# Machine-learning estimates for possibly hypothetical materials

NiRuV6 (space group #200) / ML-r2SCAN meta-GGA / compression modulus 231 GPa
Ge3Sc10Ta3 (space group #143), (10-12) facet / ML-r2SCAN+rVV10 / surface energy σ 1.7 J m-2